These calculated values have been blurred a little, so none is exact.

Q: What is the approximate hybrid DFT (HSE06) charge-state transition level (-/+) referenced to the VBM for the vacancy–Mg complex (V_Al–Mg_Al) in θ-aluminium oxide (#12) (remark: the host may rearrange around Mg_Al–v_Al(+1); Mg_Al–v_Al can rearrange into a lower defect)? A: 1.11 eV.
In the approximate DFT (r2SCAN) description of the H–Fe complex (H_i–Fe_Ga) in gallium mononitride (GaN), the charge-state transition level (0/+) referenced to the VBM is 1.0 eV.
For the vacancy–Zn complex (V_As–Zn_Ga) in CuAu-I ordered InGaAs2 (#115, an ordered alloy), we find the approximate DFT (r2SCAN) charge-state transition level (0/2+) referenced to the VBM to be about -0.44 eV.
With the approximate hybrid DFT (HSE06) functional, the charge-state transition level (0/+) referenced to the VBM for the vacancy–Al complex (V_O–Al_Si) in zircon-type ZrSiO4 works out to about 4.0 eV.
The approximate PBE0 prediction for the charge-state transition level (-/0) referenced to the VBM of Ti on Hf's site next to Y on Hf's site in HfO2 (Pca21) is 1.06 eV.
With approximate hybrid DFT (HSE06), the charge-state transition level (0/+) referenced to the VBM for the vacancy–C complex (V_Ge–C_Si) in zincblende SiGe (an ordered alloy) (remark: C_Si–v_Ge(+1) can rearrange into a lower defect; C_Si–v_Ge(0) can rearrange into a lower defect; at or just beyond a band edge in HSE06) is about 0.0 eV.
Within the approximate hybrid DFT (HSE06) approximation, the charge-state transition level (0/2+) referenced to the VBM for P on Si's site next to P on Si's site in β-Si3N4 (P63/m) takes the value 2.89 eV.
For Cl on O's site next to N on O's site in beta-Ga2O3 (C2/m), the charge-state transition level (0/+) referenced to the VBM expected from approximate DFT (r2SCAN) is 0.92 eV.
Going by approximate DFT (r2SCAN), the charge-state transition level (0/4+) referenced to the VBM for the vacancy–S complex (V_Hf–S_O) in monoclinic hafnium dioxide (remark: the host may rearrange around S_O–v_Hf(+4); S_O–v_Hf(0) can rearrange into a lower defect; S_O–v_Hf can rearrange into a lower defect) should be 1.1 eV.
For reference, the approximate PBE0 charge-state transition level (+/2+) referenced to the VBM for a Ti-for-Zr substitution (Ti_Zr) in baddeleyite (zirconium oxide) (remark: the host may rearrange around Ti_Zr(+2)) is 0.28 eV.
Here the charge-state transition level (+/2+) referenced to the VBM for the vacancy–Ca complex (V_Al–Ca_Al) in corundum (aluminium oxide) (remark: Ca_Al–v_Al(+2) can rearrange into a lower defect; the host may rearrange around Ca_Al–v_Al(+2); Ca_Al–v_Al(+1) can rearrange into a lower defect; a lower state of Ca_Al–v_Al(+1) may be missing; Ca_Al–v_Al can rearrange into a lower defect) is given by approximate DFT (r2SCAN) as -0.34 eV.
For the Sr–Hf complex (Sr_La–Hf_Al) in rhombohedral lanthanum aluminum oxide, the approximate PBE0 charge-state transition level (0/+) referenced to the VBM is about 0.13 eV.
Evaluating the charge-state transition level (4+/5+) referenced to the VBM for the N–Ca complex (N_O–Ca_Al) in alpha-aluminium oxide (remark: Ca_Al–N_O(+5) may not be converged; Ca_Al–N_O(+4) can rearrange into a lower defect; Ca_Al–N_O(+4) may not be converged; the host may rearrange around Ca_Al–N_O(+4)) with approximate hybrid DFT (HSE06) gives -0.1 eV.
Approximate hybrid DFT (HSE06) | the H–vacancy complex (H_i–V_Ga) in beta-gallia (#12) (remark: v_Ga–H_i can rearrange into a lower defect) | charge-state transition level (2-/-) referenced to the VBM | about 1.71 eV
We consider the P–Mg complex (P_C–Mg_C) in diamond (carbon), for which the approximate DFT (r2SCAN) charge-state transition level (0/+) referenced to the VBM is 2.15 eV.
